Fm-3m Pd(100) on I-42d CuGaS2(110) was studied in ML-r2SCAN+rVV10, where its shortest distance across equals 2.29 Å.